Surrogate-model predictions

orthorhombic SrZnO2(100) covered by cubic LaCd(110); estimated r²SCAN+rVV10 (remark: this method failed a lab check: work of separation); work of separation: 1.72 J m⁻²
tetragonal SnO2(101) covered by orthorhombic Sr3P4(010); estimated r²SCAN+rVV10; work of separation: 1.5 J m⁻²
orthorhombic FeSe2(001) covered by hexagonal MoN(11-20); estimated r²SCAN+rVV10 (remark: this method failed a lab check: work of separation); work of separation: 2.88 J m⁻²
rhombohedral CuInO2(01-12) covered by zircon-type HfSiO4(100); estimated r²SCAN+rVV10; work of separation: 1.46 J m⁻²
orthorhombic K2PtS2(001) covered by cubic HfC(100); estimated r²SCAN+rVV10 (remark: this method failed a lab check: work of separation); work of separation: 0.36 J m⁻²
P63/mmc YSF(0001) on P-3m1 La2O3(01-11); estimated r²SCAN+rVV10; work of separation: 1.4 J m⁻²
orthorhombic Rb2PtS2(013) covered by hexagonal TiSe(10-10); estimated r²SCAN+rVV10 (remark: this method failed a lab check: work of separation); work of separation: 0.53 J m⁻²
tetragonal Bi2O2Te(103) covered by tetragonal YSi2(001); estimated r²SCAN+rVV10 (remark: this method failed a lab check: work of separation); work of separation: 1.13 J m⁻²